formula, symmetry, system, functional, remark, result
rhombohedral iron copper silicide FeCu4Si2, "R-3m, #166", -, ML-DFT (PBEsol), -, resistivity at 300 K 19 μΩ cm
orthorhombic calcium terbium silver telluride CaTbAgTe3, "Cmcm, #63", -, ML-r2SCAN+rVV10, without LO-TO splitting, top optical phonon 168 cm⁻¹
cubic lanthanum gallium oxide La3Ga5O12, "Ia-3d, #230", hydrogen interstitial, "an ML model of the study of a defect (r2SCAN, against HSE06's band edges)", further charges may be stable, "defect's formation energy in mid-gap, under the growth that favours it 0.4 eV"
amorphous Mg17Sb8Se75, -, -, ML-r2SCAN+rVV10, a learned potential made the glass, Young's modulus 21 GPa
monoclinic lanthanum tantalum oxide La3TaO7, "Pm, #6", -, ML-DFT (r2SCAN), without LO-TO splitting, top optical phonon 795 cm⁻¹
rhombohedral As2Ba3S6 (11-20), "R3c, #161", -, ML-r2SCAN+rVV10, -, ionization potential 4.5 eV
orthorhombic Ba2ZrBi2 intermetallic, "Ibam, #72", -, ML-hybrid DFT (HSE06), -, predicted band gap 0.0 eV
amorphous Ge18S82, -, -, ML-r2SCAN+rVV10, a learned potential made the glass, Young's modulus 11 GPa
cubic lanthanum chromium hydride La2CrH6 (111), "Fm-3m, #225", -, ML-DFT (r2SCAN), -, ionization potential 3.0 eV
orthorhombic manganese hafnium oxide MnHf8O, "Fmmm, #69", -, ML-DFT (r2SCAN), -, energy of formation -0.6 eV per atom
orthorhombic Cu2SnTe3(010) on top of hexagonal cadmium sulfide (11-20), -, -, ML-r2SCAN+rVV10 with HSE06 band edges, this method failed a lab check, electron barrier 0.4 eV
orthorhombic lithium molybdenum technetium oxide LiMoTcO7 (100), "Pnnm, #58", -, ML-r2SCAN+U+rVV10, -, ionization potential 8.6 eV
Pd(111) on Ti-ended Ti3AlC2(0001) (312 MAX structure), -, -, ML-r2SCAN+rVV10, this method failed a lab check, work of separation 5.6 J/m²
"junction between InxAl1−xN (x = 0.0625) and indium antimonide, coherently strained to (0001)-oriented GaN", -, -, ML-HSE06 + spin-orbit coupling, this method failed a lab check, hole barrier from the first layer into the second -2.5 eV
"junction between indium phosphide and aluminum antimonide, coherently strained to (110)-oriented InP", -, -, ML-HSE06 + spin-orbit coupling, this method failed a lab check, hole barrier from the first layer into the second -0.9 eV
amorphous Sb82Sr18 oxynitride with 13% N, -, -, an ML model of a learned potential, -, density 4.9 g/cm³
"a-Si-Ga-O-N (cation ratio Si:Ga = 85:15, N/(N+O) = 0.64)", -, -, ML-r2SCAN+rVV10, a learned potential made the glass, density 3.1 g/cm³
rhombohedral indium lead tungsten sulfide In4Pb3W6S13, "R32, #155", -, ML-r2SCAN+rVV10, -, shear modulus 23 GPa
rhombohedral Zr5Fe11 intermetallic, "R-3m, #166", -, ML-DFT (r2SCAN), -, bulk modulus 139 GPa
P2/c GdTaO4(010) on P63/mmc Ti2AlC(0001), -, -, ML-r2SCAN+rVV10, this method failed a lab check, work of separation 2.8 J/m²
non-crystalline 71ZnO-21TiO2-8WO3 (mol%), -, -, ML-r2SCAN+rVV10, a learned potential made the glass, formation energy -2.1 eV/atom
MgZn deposited on a-ZrO2, -, -, ML-DFT (r2SCAN), a learned potential made the glass; this method failed a lab check, effective work function 3.5 eV
Cs3MnO5, Cmcm, -, ML-r2SCANh, -, static permittivity 8
4H-SiC(0001)/Zr5Te4 interface, -, -, ML-r2SCAN with HSE06 band edges, this method failed a lab check, electron barrier 1.0 eV